Estimates, from a fitted model

For each compound: ML-estimated elastic constant C11 [GPa]; ML-estimated total thermal conductivity [W/(m K)]; ML-estimated hardness [HV]
MnNbV [Im-3m] 280 21.1 723